Machine-learning estimates

We ran ML-r2SCAN+rVV10 on a Na(110) coating on Sr-terminated SrHfO$_{3}$(010) (remark: this method failed a lab check) and found that its work of separation (WoS) is 0.52 J/m2. We ran ML-r2SCAN+rVV10 on an Ag(111) coating on Mg-terminated MgB$_{2}$(0001) (remark: this method failed a lab check) and found that its work of separation (WoS) is 2.23 J/m2. We ran ML-r2SCAN+rVV10 on AgMg(110) on SnO2(110) (rutile structure) (remark: this method failed a lab check) and found that its work of separation (WoS) is 1.92 J/m2. We ran ML-r2SCAN+rVV10 on AgMg(110) on KTaO3(110) (cubic perovskite structure) (remark: this method failed a lab check) and found that its work of separation (WoS) is 0.99 J/m2. We ran ML-r2SCAN+rVV10 on a Ni(111) coating on Mo-terminated Mo$_{2}$B(001) (remark: this method failed a lab check) and found that its work of separation (WoS) is 5.18 J/m2. We ran ML-r2SCAN+rVV10 on a Na(110) coating on Mo-terminated MoC(0001) (remark: this method failed a lab check) and found that its work of separation (WoS) is 1.30 J/m2. When a CuAu(101) coating on Na$_{2}$O(111) is calculated with ML-r2SCAN+rVV10 (remark: this method failed a lab check), the work of separation (WoS) is 0.58 J/m2. We ran ML-r2SCAN+rVV10 on Sn(100) on WO3(001) (monoclinic tungsten trioxide structure) (remark: this method failed a lab check) and found that its work of separation (WoS) is 0.57 J/m2. We ran ML-r2SCAN+rVV10 on Au(001) on V-ended SrVO3(001) (cubic perovskite structure) (remark: this method failed a lab check) and found that its work of separation (WoS) is 1.01 J/m2. When a Sb(0001) coating on Ta-terminated Ta$_{2}$B(001) is calculated with ML-r2SCAN+rVV10 (remark: this method failed a lab check), the work of separation (WoS) is 2.21 J/m2. We ran ML-r2SCAN+rVV10 on an Au(111) coating on Zr-terminated CaZrO$_{3}$(010) (remark: this method failed a lab check) and found that its work of separation (WoS) is 0.96 J/m2. When a W(110) coating on Ca-terminated CaZrO$_{3}$(010) is calculated with ML-r2SCAN+rVV10 (remark: this method failed a lab check), the work of separation (WoS) is 1.48 J/m2.